{"compound": "CaPSe₃ in bilayer form", "method": "ML-r²SCAN+rVV10", "remark": "this method failed a lab check", "work of separation [J/m²]": 0.21}
{"compound": "bilayer Hf2PS2", "method": "ML-r²SCAN+rVV10", "remark": "this method failed a lab check", "work of separation [J/m²]": 0.32}
{"compound": "MgPTe₃ in bilayer form", "method": "ML-r²SCAN+rVV10", "remark": "this method failed a lab check", "work of separation [J/m²]": 0.25}
{"compound": "bilayer GeCPH3O3", "method": "ML-r²SCAN+rVV10", "remark": "this method failed a lab check", "work of separation [J/m²]": 0.18}
{"compound": "SiAs₂ in bilayer form", "method": "ML-r²SCAN+rVV10", "remark": "this method failed a lab check", "work of separation [J/m²]": 0.29}
{"compound": "bilayer CrO2H2", "method": "ML-r²SCAN+rVV10", "remark": "this method failed a lab check", "work of separation [J/m²]": 0.70}
{"compound": "CoCl₃ in bilayer form", "method": "ML-r²SCAN+rVV10", "remark": "this method failed a lab check", "work of separation [J/m²]": 0.21}
{"compound": "SiP₂S₆ in bilayer form", "method": "ML-r²SCAN+rVV10", "remark": "this method failed a lab check", "work of separation [J/m²]": 0.26}
{"compound": "Nb₂AgSe₄ in bilayer form", "method": "ML-r²SCAN+rVV10", "remark": "this method failed a lab check", "work of separation [J/m²]": 0.41}
{"compound": "Sb₂S₃ in bilayer form", "method": "ML-r²SCAN+rVV10", "remark": "this method failed a lab check", "work of separation [J/m²]": 0.29}
{"compound": "HfSbTe in bilayer form", "method": "ML-r²SCAN+rVV10", "remark": "this method failed a lab check", "work of separation [J/m²]": 0.42}
{"compound": "CaPS₃ in bilayer form", "method": "ML-r²SCAN+rVV10", "remark": "this method failed a lab check", "work of separation [J/m²]": 0.20}
{"compound": "bilayer TiVSe4", "method": "ML-r²SCAN+rVV10", "remark": "this method failed a lab check", "work of separation [J/m²]": 0.35}
{"compound": "bilayer Bi2S2Se", "method": "ML-r²SCAN+rVV10", "remark": "this method failed a lab check", "work of separation [J/m²]": 0.28}
{"compound": "bilayer SrI2O4", "method": "ML-r²SCAN+rVV10", "remark": "this method failed a lab check", "work of separation [J/m²]": 0.46}
{"compound": "LuI(OH)₂ in bilayer form", "method": "ML-r²SCAN+rVV10", "remark": "this method failed a lab check", "work of separation [J/m²]": 0.65}
{"compound": "bilayer GeBi", "method": "ML-r²SCAN+rVV10", "remark": "this method failed a lab check", "work of separation [J/m²]": 0.36}
{"compound": "TcO₃F in bilayer form", "method": "ML-r²SCAN+rVV10", "remark": "this method failed a lab check", "work of separation [J/m²]": 0.28}
{"compound": "TiTe in bilayer form", "method": "ML-r²SCAN+rVV10", "remark": "this method failed a lab check", "work of separation [J/m²]": 0.40}
{"compound": "PbBi₂S₄ in bilayer form", "method": "ML-r²SCAN+rVV10", "remark": "this method failed a lab check", "work of separation [J/m²]": 0.28}
{"compound": "bilayer Ge2NS2", "method": "ML-r²SCAN+rVV10", "remark": "this method failed a lab check", "work of separation [J/m²]": 0.27}
{"compound": "VOBr₂ in bilayer form", "method": "ML-r²SCAN+rVV10", "remark": "this method failed a lab check", "work of separation [J/m²]": 0.24}
{"compound": "CaBr₂ in bilayer form", "method": "ML-r²SCAN+rVV10", "remark": "this method failed a lab check", "work of separation [J/m²]": 0.17}
{"compound": "bilayer Nb2PtS6", "method": "ML-r²SCAN+rVV10", "remark": "this method failed a lab check", "work of separation [J/m²]": 0.35}
{"compound": "PbS in bilayer form", "method": "ML-r²SCAN+rVV10", "remark": "this method failed a lab check", "work of separation [J/m²]": 0.39}
{"compound": "bilayer CuTe2Br", "method": "ML-r²SCAN+rVV10", "remark": "this method failed a lab check", "work of separation [J/m²]": 0.31}
{"compound": "TaFeTe₃ in bilayer form", "method": "ML-r²SCAN+rVV10", "remark": "this method failed a lab check", "work of separation [J/m²]": 0.33}
{"compound": "bilayer VOsSe4", "method": "ML-r²SCAN+rVV10", "remark": "this method failed a lab check", "work of separation [J/m²]": 0.37}
{"compound": "bilayer YGaSe", "method": "ML-r²SCAN+rVV10", "remark": "this method failed a lab check", "work of separation [J/m²]": 0.33}
{"compound": "ClTe₂ in bilayer form", "method": "ML-r²SCAN+rVV10", "remark": "this method failed a lab check", "work of separation [J/m²]": 0.33}
{"compound": "bilayer Hf2VTe2", "method": "ML-r²SCAN+rVV10", "remark": "this method failed a lab check", "work of separation [J/m²]": 0.38}
{"compound": "CrCuP₂Se₆ in bilayer form", "method": "ML-r²SCAN+rVV10", "remark": "this method failed a lab check", "work of separation [J/m²]": 0.27}